Estimated by a model fitted to DFT

According to ML-predicted r²SCAN+rVV10, orthorhombic YGe$_{3}$ (010) deposited on cubic GaAs (110) (remark: this method failed a lab check: work of separation) has a work of separation of 1.7 J/m².
At the ML-predicted r²SCAN+rVV10 level, R-3c AlF3(11-20) on Cmc21 Sr2Nb2O7(010) shows a work of separation of 0.8 J/m².
At the ML-predicted r²SCAN+rVV10 level, cubic Au (111) deposited on rhombohedral PdCoO$_{2}$ (01$\bar{1}$5) shows a work of separation of 2.1 J/m².
At the ML-predicted r²SCAN+rVV10 level, orthorhombic HfSi (110) deposited on tetragonal AgAlS$_{2}$ (110) (remark: this method failed a lab check: work of separation) shows a work of separation of 1.4 J/m².
At the ML-predicted r²SCAN+rVV10 level, P-3m1 Er2O2Se(0001) on P-3m1 Ho2O2Se(01-11) shows a work of separation of 1 J/m².
According to ML-predicted r²SCAN+rVV10, cubic Ni$_{3}$Si (110) deposited on orthorhombic Ca$_{3}$AsN (100) (remark: this method failed a lab check: work of separation) has a work of separation of 2.3 J/m².
At the ML-predicted r²SCAN+rVV10 level, cubic NiSi$_{2}$ (111) deposited on monoclinic NbSb$_{2}$ (10$\bar{1}$) shows a work of separation of 1.3 J/m².
At the ML-predicted r²SCAN+rVV10 level, Fm-3m MgO(100) on I4/mmm Sr4As2O(001) shows a work of separation of 0.6 J/m².